At the ML-r²SCAN+rVV10 level, Na(110)/Al-terminated Ti3AlC2(0001) (312 MAX structure) (remark: this method failed a lab check) shows an interfacial work of separation of 1.0 J m⁻².
At the ML-r²SCAN+rVV10 level, V(110)/HfN(001) (rock salt structure) (remark: this method failed a lab check) shows an interfacial work of separation of 3.6 J m⁻².
According to ML-r²SCAN+rVV10, Li(110)/Al2SiO5(001) (andalusite structure) (remark: this method failed a lab check) has an interfacial work of separation of 1.5 J m⁻².
At the ML-r²SCAN+rVV10 level, Cu(111)/RuSi(110) (caesium chloride structure) (remark: this method failed a lab check) shows an interfacial work of separation of 3.3 J m⁻².
At the ML-r²SCAN+rVV10 level, Pb(001)/TaB(101) (CrB structure) (remark: this method failed a lab check) shows an interfacial work of separation of 1.8 J m⁻².
According to ML-r²SCAN+rVV10, Co(0001)/V2C(110) (ζ-Fe2N structure) (remark: this method failed a lab check) has an interfacial work of separation of 4.2 J m⁻².
According to ML-r²SCAN+rVV10, In(101)/TaC(001) (rock salt structure) (remark: this method failed a lab check) has an interfacial work of separation of 1.3 J m⁻².
According to ML-r²SCAN+rVV10, Ir(111)/Y2Si2O7(111) (thortveitite structure) (remark: this method failed a lab check) has an interfacial work of separation of 1.0 J m⁻².
At the ML-r²SCAN+rVV10 level, K(110)/MgO(110) (rock salt structure) (remark: this method failed a lab check) shows an interfacial work of separation of 0.8 J m⁻².
At the ML-r²SCAN+rVV10 level, V(110) on WO3(−101) (monoclinic tungsten trioxide structure) (remark: this method failed a lab check) shows an interfacial work of separation of 2.9 J m⁻².
According to ML-r²SCAN+rVV10, Be(0001)/VB(101) (CrB structure) (remark: this method failed a lab check) has an interfacial work of separation of 3.7 J m⁻².
According to ML-r²SCAN+rVV10, Sr(001)/Al-terminated Ti2AlC(0001) (211 MAX structure) (remark: this method failed a lab check) has an interfacial work of separation of 1.3 J m⁻².